Estimates from a network trained on simulations for materials that may not exist (not first-principles results):

crystal, symmetry, system, method, result
Zn2Ge2Sb3P, "C2, no. 5", -, ML-r2SCAN+rVV10 and r2SCAN, total IR intensity 1088 km/mol
SnCO3, Pmc21, -, ML-r2SCAN+rVV10, Poisson coefficient 0.24
Be2SnGeAs4, "I-4, no. 82", 300 K, ML-r2SCAN+rVV10, heat capacity at constant volume (Cv) 1.7 MJ/(m³ K)
GeFePuO6, "P21/m, no. 11", -, ML-r2SCAN+U, VB1–VB2 splitting in the spin channel of the VBM 0.02 eV